ML estimates for known or invented materials

ZrSiO4 in F-43m, interstitial Ni | ML-DFT-HSE06 (remark: further charges may be stable) | transition level above valence band (+1/0): 4.0 eV
V (110)/ScN (001) (rock salt type) interface | ML-r²SCAN+rVV10 with HSE06 band edges | electron barrier: -0.5 eV
NaF (100) [Fm-3m] on Ba₂SnO₄ (001) [I4/mmm] | ML-r²SCAN+rVV10 (remark: this method failed a lab check) | work of separation: 0.4 J/m²
MgCu₂SiTeSe₃ in Cm, (001) slab | ML-r²SCAN+rVV10 | surface energy: 0.5 J/m²
NpBa₂S₄ in Pbam, (010) slab | ML-r²SCAN+rVV10 | ionization potential: 4.1 eV
CuScRhO4 in P4122, at 300 K | ML-DFT-r2SCAN | isotopically pure lattice thermal conductivity: 4 W/(m K)
interface of In₀.₃₁₂₅Ga₀.₆₈₇₅As₀.₂₅Sb₀.₇₅ with InAlAs (In content 18.75%), coherently strained to (001)-oriented In₀.₁₂₅Al₀.₈₇₅Sb | ML-HSE06+SOC (remark: this method failed a lab check) | electron barrier from the first layer into the second: 0.4 eV
In0.1875Al0.125Ga0.6875N/In0.125Al0.875N on GaN(0001) | ML-HSE06+SOC (remark: this method failed a lab check) | electron barrier from the first layer into the second: 1.0 eV
BaTa2SnSe4 in Ama2, (100) surface, from the bulk band edges | ML-r²SCAN+rVV10 | ionization potential: 3.4 eV
Ba₂TeSe₂ in Cc, point defect Se_{Ba} | ML-r²SCAN+rVV10 with HSE06 band edges (remark: further charges may be stable) | transition level above valence band (0/-1): 1.1 eV
SnAsO₃ in P1 | ML-r²SCAN+U and HSE06 | electronic permittivity: 4.1
amorphous Al50Ca30Co20 oxide | ML-r²SCAN with HSE06's shift (remark: a learned potential made the glass; this method failed a lab check) | estimated Tauc gap: 4.4 eV
CaY3ZnAu3AlSi3 in Fmm2, (011) surface | ML-DFT-r2SCAN | surface energy: 1.2 J/m²
MgCl₂ (0001) [P-3m1]/ZnSnF₆ (01-12) [R-3] | ML-r²SCAN+rVV10 with HSE06 band edges | valence offset (film less substrate): 2.9 eV
Mn₁₂Zr₁₆Sb₃Te₄₃ in P3m1, (11-20) slab | an ML model of the study of adsorption in HSE06+D4 (starting from r²SCAN's structures) | adsorption energy of N by HSE06+D4: -0.8 eV
Si₃N₄ in Fd-3m, point defect Siᵢ | ML-DFT-HSE06 (remark: further charges may be stable) | transition level above valence band (+1/0): 4.1 eV